Rough figures, taken from calculations and perturbed at random.

In the approximate HSE06 hybrid DFT description of Al on Hf's site next to Sn on Hf's site in monoclinic HfO2 (P21/c), the binding energy (Al(Hf)^{0} + Sn(Hf)^{0} ⇌ (Al(Hf)–Sn(Hf))^{0}, > 0 is attractive) is 0.26 eV.
For reference, the approximate r2SCAN meta-GGA E_m in the (0 1 0) plane for H migration by the interstitial mechanism in HfZrO4 (Pc, ordered ferroelectric, charge +1) is 1.38 eV.
Within approximate r2SCAN meta-GGA, the vacancy formation energy for Nb migration by the vacancy mechanism in Ru (P63/mmc, hcp, on Ru's site, paired with a vacancy of Ru) comes to about 2.71 eV.
Approximate HSE06 hybrid DFT metastable trap depth E_c − E_t (2+/1+) for N on O's site next to S on O's site in monoclinic HfO2 (P21/c) (remark: a level of N_O–S_O may be missing): about 3.93 eV.
As for HfGe2 on 3C-SiC(110) (remark: this method failed its lab check), the p-SBH with approximate r²SCAN with HSE06 band edges comes out at 1.76 eV.
